Surrogate-model predictions

Compound  Method  Interfacial work of separation [J/m²]
AuCu3-type TmIn₃(100) grown on bcc Mo(100)  surrogate r2SCAN+rVV10  3.93
Cmcm ZrGe2(021) on Fm-3m Co2FeAl(110)  surrogate r2SCAN+rVV10  2.83